{"compound": "Y3In2Te6", "space_group": "R-3m", "method": "ML-HSE", "predicted band gap [eV]": 0.00}
{"compound": "KCu2NbSe4", "space_group": "Ama2", "system": "W on Nb's site", "method": "ML-HSE", "remark": "further charges may be stable", "(-1/0) defect level above the top of the valence band [eV]": 2.08}
{"compound": "BaZr0.5Ti0.5O3/NaSbO3 on KNb0.5Sb0.5O3(001)", "method": "an ML model of a dielectric-dependent hybrid + spin-orbit coupling", "remark": "this method failed a lab check", "Ev(first layer) - Ev(second layer) [eV]": 0.57}
{"compound": "Au(111)/1L-ZrSe2", "method": "ML-r²SCAN+rVV10", "work of adhesion W_adh for rigid separation [J m⁻²]": 0.65}
{"compound": "Cu(111) coating on β-gallia-type Ga2O3(100)", "method": "ML-r²SCAN+rVV10", "remark": "this method failed a lab check", "work of separation W_sep [J m⁻²]": 0.79}
{"compound": "GaSb0.6875P0.3125/Si on Si(110)", "method": "ML-HSE06 + spin-orbit coupling", "remark": "this method failed a lab check", "Ec(second layer) - Ec(first layer) [eV]": 0.09}
{"compound": "Y2Pt6Al", "space_group": "C2/m, no. 12", "method": "ML-r²SCAN", "modulus of rigidity (G) [GPa]": 56}
{"compound": "CsIO2", "space_group": "C2/m", "method": "ML-HSE", "predicted band gap [eV]": 3.45}